Learned estimates of DFT results for materials that may not exist:

ML-r2SCAN run on amorphous Ga72B15Si13 (remark: a learned potential made the glass) finished: mass density = 5.4 g/cm³